# Output of a DFT surrogate for real and hypothetical materials (not simulated directly)

At the ML-r²SCAN+rVV10 level, amorphous Hf94Fe6 oxide (remark: a learned potential made the glass) shows an E of 148 GPa.
According to ML-r²SCAN+rVV10, glassy titanium-arsenic-selenium-sulfur (32 at.% Ti, 19 at.% As, 46 at.% Se and 3 at.% S) (remark: a learned potential made the glass) has an E of 43 GPa.
According to ML-r²SCAN+rVV10, glassy Mg<sub>42.1</sub>In<sub>6.3</sub>O<sub>51.6</sub> (remark: a learned potential made the glass) has an E of 123 GPa.
At the ML-r²SCAN+rVV10 level, glassy K<sub>21.2</sub>Mg<sub>13.8</sub>Si<sub>11.9</sub>Sr<sub>2.5</sub>O<sub>50.6</sub> (remark: a learned potential made the glass) shows an E of 48 GPa.
At the ML-r2SCAN level, melt-quenched amorphous Ti<sub>3</sub>Co<sub>2</sub> (remark: a learned potential made the glass; the modulus is about 15% above a fully relaxed glass's) shows an E of 112 GPa.
According to ML-r²SCAN+rVV10, glassy arsenic-antimony-selenium (31 at.% As, 27 at.% Sb and 42 at.% Se) (remark: a learned potential made the glass) has an E of 20 GPa.
At the ML-r²SCAN+rVV10 level, glassy Sn<sub>18.8</sub>Ge<sub>6.6</sub>Ga<sub>4.9</sub>In<sub>4.5</sub>O<sub>65.1</sub> (remark: a learned potential made the glass) shows an E of 115 GPa.
At the ML-r²SCAN+rVV10 level, amorphous Y45Zn50O5 at 3.420 g/cm³ (remark: a learned potential made the glass) shows an E of 131 GPa.
At the ML-r²SCAN+rVV10 level, glassy indium-germanium-tellurium-selenium (37 at.% In, 29 at.% Ge, 3 at.% Te and 31 at.% Se) (remark: a learned potential made the glass) shows an E of 43 GPa.
At the ML-r2SCAN level, melt-quenched amorphous iron-sodium-boron (64 at.% Fe, 19 at.% Na and 17 at.% B) (remark: a learned potential made the glass; the modulus is about 15% above a fully relaxed glass's) shows an E of 81 GPa.
According to ML-r²SCAN+rVV10, glassy lanthanum-germanium-arsenic (13 at.% La, 12 at.% Ge and 75 at.% As) (remark: a learned potential made the glass) has an E of 40 GPa.
At the ML-r²SCAN+rVV10 level, glassy arsenic-tellurium-selenium (61 at.% As, 28 at.% Te and 11 at.% Se) (remark: a learned potential made the glass) shows an E of 21 GPa.
At the ML-r²SCAN+rVV10 level, amorphous Ti90Ni10 oxynitride with 45% N (remark: a learned potential made the glass) shows an E of 157 GPa.
According to ML-r²SCAN+rVV10, glassy In<sub>23.9</sub>Sn<sub>7.1</sub>Zr<sub>6.3</sub>O<sub>62.7</sub> (remark: a learned potential made the glass) has an E of 115 GPa.
According to ML-r²SCAN+rVV10, amorphous Sn47S19Zn19Si15 oxide (remark: a learned potential made the glass) has an E of 85 GPa.
According to ML-r²SCAN+rVV10, glassy Si<sub>30.8</sub>Al<sub>5.4</sub>O<sub>51.6</sub>N<sub>12.1</sub> (remark: a learned potential made the glass) has an E of 103 GPa.
According to ML-r²SCAN+rVV10, amorphous Sn64In29Al7 oxide (remark: a learned potential made the glass) has an E of 124 GPa.
At the ML-r²SCAN+rVV10 level, glassy gallium-germanium-tellurium (20 at.% Ga, 37 at.% Ge and 43 at.% Te) (remark: a learned potential made the glass) shows an E of 37 GPa.
At the ML-r²SCAN+rVV10 level, glassy germanium-arsenic-antimony-selenium (12 at.% Ge, 4 at.% As, 34 at.% Sb and 50 at.% Se) (remark: a learned potential made the glass) shows an E of 21 GPa.
At the ML-r²SCAN+rVV10 level, glassy zinc-arsenic-selenium (18 at.% Zn, 33 at.% As and 49 at.% Se) (remark: a learned potential made the glass) shows an E of 24 GPa.
According to ML-r²SCAN+rVV10, glassy Ge<sub>28.5</sub>Te<sub>3.7</sub>Al<sub>1.3</sub>O<sub>66.4</sub> (remark: a learned potential made the glass) has an E of 46 GPa.
At the ML-r²SCAN+rVV10 level, glassy Si<sub>37.4</sub>Ca<sub>3</sub>B<sub>3</sub>O<sub>4.5</sub>N<sub>52</sub> (remark: a learned potential made the glass) shows an E of 222 GPa.
According to ML-r2SCAN, melt-quenched amorphous titanium-tungsten-nickel (66 at.% Ti, 24 at.% W and 10 at.% Ni) (remark: a learned potential made the glass; the modulus is about 15% above a fully relaxed glass's) has an E of 107 GPa.
According to ML-r²SCAN+rVV10, glassy germanium-silicon-selenium (15 at.% Ge, 16 at.% Si and 69 at.% Se) (remark: a learned potential made the glass) has an E of 13 GPa.
At the ML-r²SCAN+rVV10 level, glassy Si<sub>24.7</sub>Ge<sub>8.7</sub>O<sub>66.7</sub> (remark: a learned potential made the glass) shows an E of 61 GPa.
At the ML-r²SCAN+rVV10 level, amorphous Ca89Ge6Te5 oxide (remark: a learned potential made the glass) shows an E of 72 GPa.
According to ML-r²SCAN+rVV10, glassy Bi<sub>28.4</sub>Al<sub>5.7</sub>Ta<sub>4.2</sub>O<sub>61.7</sub> (remark: a learned potential made the glass) has an E of 53 GPa.
According to ML-r2SCAN, melt-quenched amorphous iron-silicon-phosphorus (73 at.% Fe, 17 at.% Si and 10 at.% P) (remark: a learned potential made the glass; the modulus is about 15% above a fully relaxed glass's) has an E of 157 GPa.
At the ML-r2SCAN level, melt-quenched amorphous iron-tantalum-copper-boron (45 at.% Fe, 15 at.% Ta, 9 at.% Cu and 31 at.% B) (remark: a learned potential made the glass; the modulus is about 15% above a fully relaxed glass's) shows an E of 193 GPa.
According to ML-r²SCAN+rVV10, amorphous Sn54Si23Ga18Hf5 oxide (remark: a learned potential made the glass) has an E of 108 GPa.
At the ML-r²SCAN+rVV10 level, amorphous Ti28B36W36 at 3.011 g/cm³ (remark: a learned potential made the glass) shows an E of 392 GPa.
At the ML-r²SCAN+rVV10 level, glassy silver-silicon-arsenic (57 at.% Ag, 5 at.% Si and 38 at.% As) (remark: a learned potential made the glass) shows an E of 47 GPa.